Rough figures, taken from calculations and perturbed at random

crystal & symmetry & system & theory & remark & result \\
\hline
bixbyite In2O3 & - & Ga_In-Zn_In complex & approximate HSE06 & - & charge transition level (0/-1) below the conduction band minimum 1.63 eV \\
alpha-quartz SiO2 & P3221 & B replacing a Si atom next to a Cu interstitial & approximate HSE06 & the host may rearrange around B_Si–Cu_i(-2); the host may rearrange around Cu_i(-1) & binding energy evaluated at the conduction band's bottom 0.31 eV \\
MgO & - & diffusing Br interstitials in the +1 charge state, rock-salt & approximate HSE06 & The lowest form's or the saddle's largest moves, in the smaller cell and then in HSE06, add up to over 0.8 Å, so HSE06's value is less sure & hopping barrier for long-range diffusion (in all three dimensions) 1.87 eV \\
silicon & - & one C atom in place of a host Si atom and the Pt_Si substitutional defect side by side & approximate HSE06 & - & binding energy (positive if they attract) (Fermi level at the valence band's top) -0.05 eV \\